A fitted model's guesses:

Q: What does ML-r²SCAN+rVV10 and r²SCAN give for Sr2Ca2BiSbO (#107)?
A: The maximum thickness-mode electromechanical coupling coefficient k_t² is 1.86 %.

Task: estimate the ML-r²SCAN+rVV10 and r²SCAN result for Mg2CdBe2Te5 (#119).
Answer: maximum thickness-mode electromechanical coupling coefficient k_t² 0.12 %

Task: estimate the ML-r2SCAN result for SrCu2SiTeS3 (P1).
Answer: maximum thickness-mode electromechanical coupling coefficient k_t² 7.37 %

Q: What does ML-r2SCAN give for SeOCl2 (#4)?
A: The maximum thickness-mode electromechanical coupling coefficient k_t² is 4.36 %.

Q: What does ML-r2SCAN give for ordered AgGa0.5In0.5S2 (#82)?
A: The maximum thickness-mode electromechanical coupling coefficient k_t² is 1.65 %.

Task: estimate the ML-r2SCAN result for ZnY2SnO6 (#1).
Answer: maximum thickness-mode electromechanical coupling coefficient k_t² 8.91 %

Q: What does ML-r²SCAN+rVV10 and r²SCAN give for Au2P2Se6 (#3)?
A: The maximum thickness-mode electromechanical coupling coefficient k_t² is 1.10 %.

Q: What does ML-r2SCAN give for BaCu2SiSeO3 (#1)?
A: The maximum thickness-mode electromechanical coupling coefficient k_t² is 3.01 %.